# Surrogate-model predictions for materials that may not exist

- La2ScNiPd2 (F-43m), V_Sc migration, path: the easiest: ML-r2SCAN on a learned potential's paths E_m 0.9 eV
- K2ThGe2O6 (C2/m), Th_i diffusion, ion charge: 2, path: the easiest: ML-HSE06 on a learned potential's paths E_m 1.8 eV
- Ti5Ga5Fe2Te3 (Pm), V_Te migration, path: the easiest: ML-r2SCAN on a learned potential's paths E_m 1.7 eV
- Y3Sc5O12 (Ia-3d), V_Y migration, ion charge: 3, path: the easiest: ML-r2SCAN on a learned potential's paths E_m 2.6 eV